Predictions of a model fitted to DFT for real and hypothetical materials (not first-principles results):

MgNiCu₂ (P4/mmm, #123) was studied in ML-r²SCAN, where its wavelength (dip in reflectance) equals 509 nm. Within ML-r²SCAN, Ba₅Hf₂In₂Ru₂Au (R3̄m, #166) is found to have a largest spin moment within a sphere of 0.2 μB.